tetragonal RhAu2Si4 (space group I4/mmm) was studied in ML-DFT (r2SCAN), where its smallest principal plasma frequency equals 4.35 eV.